All results below come from a machine-learned surrogate that estimates what the named method would give; none is a calculation or measurement. Some random noise has been added.

The entry for Cu(001) in contact with MgB2(10-11) (aluminium diboride structure) across an interface containing B at a dose of 8.7e14 cm^-2 (remark: not checked against measurements) records the ML-estimated r²SCAN work of separation (relaxed, with the impurity staying on whichever surface gives the lower energy) as 2.5 J m⁻².
With exchange and correlation described by ML-estimated HSE, the binding energy E$_b$ for neutral defects (isolated defects minus complex) for a Hf–Cr defect pair (Hf$_{\mathrm{Si}}$–Cr$_{\mathrm{i}}$) in zinc-blende Si$_{0.5}$Ge$_{0.5}$ (F-43m, an ordered alloy) is 1.3 eV.
For a substitutional P atom sitting between the YGa2 film and the Si(111) surface (remark: an idealized interface), the ML-estimated r²SCAN segregation energy (final minus initial energy as the dopant leaves the semiconductor interior for the best interface site) is -0.6 eV.
Within ML-estimated r²SCAN, the interface segregation energy (referenced to the dopant inside the semiconductor, negative if the best interface site attracts it) for a single Ni interstitial located at the Si(100)/LaZn4 boundary (remark: an idealized interface) comes to about -2.0 eV.
The ML-estimated HSE result for the total binding energy of a dopant-vacancy complex of composition SbSeV in silicon (remark: all defects neutral) is about 4.62 eV.
